Task: estimate the ML-r²SCAN result for MgSO4 (Cmcm).
Answer: vibrational free energy (200 K) 90.8 meV/atom

Q: What does ML-r²SCAN give for ZrBiLaS4 (Imma, orthorhombic)?
A: The vibrational free energy (200 K) is 4.0 meV/atom.

Task: estimate the ML-r2SCAN+rVV10 result for GaScS3 (Pnma, orthorhombic).
Answer: vibrational free energy (200 K) 26.1 meV/atom

Q: What does ML-r²SCAN give for MoCuO4 (C2/c, monoclinic)?
A: The vibrational free energy (200 K) is 59.0 meV/atom.

Task: estimate the ML-r²SCAN result for Fr3BS3 (P21/m).
Answer: vibrational free energy (200 K) -6.5 meV/atom

Q: What does ML-r²SCAN give for Ca3Si9B36Al (R3m, rhombohedral)?
A: The vibrational free energy (200 K) is 107.8 meV/atom.

Q: What does ML-r2SCAN+rVV10 give for HgCd3Te4 (I-42m)?
A: The vibrational free energy (200 K) is -28.2 meV/atom.

Q: What does ML-r²SCAN give for CuHo8Li7O16 (Pm, monoclinic)?
A: The vibrational free energy (200 K) is 48.9 meV/atom.

Q: What does ML-r2SCAN+rVV10 give for TbKSiSe4 (P212121, orthorhombic)?
A: The vibrational free energy (200 K) is 0.4 meV/atom.

Q: What does ML-r2SCAN+rVV10 give for SrLaAs2 (P-62m, hexagonal)?
A: The vibrational free energy (200 K) is -7.6 meV/atom.

Task: estimate the ML-r²SCAN result for Pt2Ac2O7 (Fd-3m, cubic).
Answer: vibrational free energy (200 K) 48.2 meV/atom

Q: What does ML-r²SCAN give for Pb3As2O8 (C2, monoclinic)?
A: The vibrational free energy (200 K) is 36.9 meV/atom.

Q: What does ML-r2SCAN+U give for FeEuTeO6 (P-31c, trigonal)?
A: The vibrational free energy (200 K) is 56.3 meV/atom.

Q: What does ML-r2SCAN+U give for Sr2GdAsO6 (C2/m)?
A: The vibrational free energy (200 K) is 46.0 meV/atom.

Task: estimate the ML-r²SCAN result for RhSc3O6 (R-3, rhombohedral).
Answer: vibrational free energy (200 K) 63.8 meV/atom

Q: What does ML-r2SCAN+rVV10 give for ScPS4 (P-1)?
A: The vibrational free energy (200 K) is 34.7 meV/atom.

Q: What does ML-r2SCAN+U give for In2MnCl8 (C2/m, monoclinic)?
A: The vibrational free energy (200 K) is -1.4 meV/atom.

Task: estimate the ML-r2SCAN+U result for MnZr(TeO4)2 (I-4m2).
Answer: vibrational free energy (200 K) 52.5 meV/atom

Q: What does ML-r²SCAN give for AlFe2Sc2Sb (I-42d, tetragonal)?
A: The vibrational free energy (200 K) is 17.8 meV/atom.

Q: What does ML-r²SCAN give for CdZnAsO (P4/nmm, tetragonal)?
A: The vibrational free energy (200 K) is 9.7 meV/atom.

Task: estimate the ML-r²SCAN result for Al2ScLuO6 (Pmc21, orthorhombic).
Answer: vibrational free energy (200 K) 71.0 meV/atom

Q: What does ML-r²SCAN give for Zr3PbC (Pm-3m)?
A: The vibrational free energy (200 K) is 13.6 meV/atom.

Task: estimate the ML-r²SCAN result for CuSrF4 (Cmc21, orthorhombic).
Answer: vibrational free energy (200 K) 26.6 meV/atom

Task: estimate the ML-r2SCAN+rVV10 result for BaTlSbS4 (P21/m, monoclinic).
Answer: vibrational free energy (200 K) -6.2 meV/atom

Q: What does ML-r2SCAN+U give for Ru9Os3Ra6Ba2S32 (P1, triclinic)?
A: The vibrational free energy (200 K) is 18.4 meV/atom.

Q: What does ML-r²SCAN give for KHF2 (R-3m, rhombohedral)?
A: The vibrational free energy (200 K) is 69.4 meV/atom.

Q: What does ML-r2SCAN+U+rVV10 give for Ta6U2O19 (Cmcm, orthorhombic)?
A: The vibrational free energy (200 K) is 55.0 meV/atom.

Q: What does ML-r2SCAN+U give for ZnCu6Ni5Te3O16 (P2/m)?
A: The vibrational free energy (200 K) is 45.9 meV/atom.

Task: estimate the ML-r²SCAN result for Sr2SiB2O7 (P-421m).
Answer: vibrational free energy (200 K) 88.3 meV/atom

Task: estimate the ML-r²SCAN result for ScTmO3 (P63cm, hexagonal).
Answer: vibrational free energy (200 K) 54.0 meV/atom

Task: estimate the ML-r²SCAN result for ZnCo7Si16 (Fm-3m, cubic).
Answer: vibrational free energy (200 K) 44.6 meV/atom

Q: What does ML-r2SCAN+U give for VCaHSiO4 (C2/c, monoclinic)?
A: The vibrational free energy (200 K) is 92.6 meV/atom.